Surrogate-model predictions

formula & symmetry & case & method & remark & result \\
\hline
2H-MoS₂ & - & complex formed by a Zr-on-Mo substitution and a Re-on-Mo substitution & ML-HSE06 & - & association energy for E_F at the VBM (positive = bound) 0.82 eV \\
GaP & - & complex formed by interstitial Fe and a Be-on-Ga substitution & ML-estimated HSE06 & - & association energy for E_F at the CBM (positive = bound) 0.19 eV \\
β-Ga₂O₃ & C2/m, No. 12 & complex formed by interstitial N and an Al-on-Ga substitution & ML-HSE06 & shallow levels aren't counted & ε(+2/+1) − E_v 1.37 eV \\
wurtzite AlN & P63mc & Ge on Al's site next to Mn on Al's site & surrogate HSE06 & - & association energy for neutral pair from neutral constituents (positive = bound) 3.54 eV \\